Compound & Symmetry & System & Theory & Remark & Result \\
\hline
WP2 on Si(001), with segregated Te & - & - & ML-r2SCAN with HSE06 band edges & this method failed a lab check & electron barrier 0.37 eV \\
Ag3TiS4 & I-42m & (101) surface & ML-RPBE & - & adsorption energy of H by RPBE -0.46 eV \\
a-Al₀.₈Nb₀.₂O₁.₇ & - & - & ML-r2SCAN & a learned potential made the glass & static dielectric constant 11.4 \\
NbRh₂ & No. 139 & (001) facet & ML-r2SCAN & - & work function 4.40 eV \\
Mn₆Cu₂N & No. 225 & - & ML-r2SCAN & - & shear modulus 68 GPa \\
MnRhZrO₅ & No. 14 & - & ML-r2SCAN+U & - & mean electron effective mass 3.2 m_e \\
Rb₂CdIrBr₆F₂ & No. 8 & - & ML-r2SCAN+rVV10 & - & hole mass 3.5 m_e \\
Ba₄GeSiAs₈ & No. 82 & (001) facet, from the bulk band edges & ML-HSE06 & - & ionization energy 4.30 eV \\
a-Ge₂₉Se₃₇Si₃₄ & - & - & ML-r2SCAN+rVV10 & a learned potential made the glass & density 3.96 g/cm³ \\
Zr₃N₄ & No. 176 & gallium on the zirconium site (GaZr) & ML-r2SCAN with HSE06 band edges & further charges may be stable & transition level above valence band (0/-1) 0.22 eV \\
CsKBe₂Zn₂Bi₄ & No. 12 & neutral vacancy on the beryllium sublattice (VBe), at the Be-rich extreme & ML-r2SCAN+rVV10 & - & formation energy 0.46 eV \\
Ca3Zn2 & P4/mmm & - & ML-r2SCAN & - & estimated band gap 0.00 eV \\
SrSn7Au3 & P63/mmc & - & ML-r2SCAN & - & plasma frequency 3.70 eV \\
monolayer MoTe2 on PtTe2 & - & - & ML-r2SCAN+rVV10 & - & unrelaxed work of separation 0.28 J/m² \\
Rb2CuF4 & Cmce & - & ML-r2SCAN & - & hole mass 5.2 m_e \\
amorphous Ge16Se79S5 & - & - & ML-r2SCAN+rVV10 & a learned potential made the glass & density 4.08 g/cm³ \\
amorphous P0.9Hf0.1O1.55 on GaN & - & - & ML-r2SCAN with hybrid band edges & a learned potential made the glass; this method failed a lab check & electron barrier 4.59 eV \\
IrSi₅C₆ & No. 156 & - & ML-DD-r2SCANH with spin-orbit coupling & - & estimated band gap 1.16 eV \\
Ag & P63/mmc & dilute Cu solute & ML-r2SCAN & - & heat of solution from its element 0.44 eV \\
AgAlSnSe₄ & No. 82 & (100) facet & ML-r2SCAN & - & surface energy 0.46 J/m2 \\
Cs₂ZnSnS₄ & No. 82 & single Cs ↔ Zn site swap, charge: 0 & ML-r2SCAN & - & energy to exchange two nearby atoms 3.01 eV \\
Sc₄BN₂ & No. 63 & (130) facet & an ML model of the study of adsorption in HSE06+D4 (starting from r2SCAN's structures) & - & adsorption energy of Cl by HSE06+D4 -3.40 eV \\
Y₄GaAl & No. 15 & neutral vacancy on the yttrium sublattice (VY), at the Y-rich extreme & ML-r2SCAN & - & formation energy 1.85 eV \\
KIr(PO₄)₂ & No. 4 & - & ML-HSE06 & - & estimated band gap 1.40 eV \\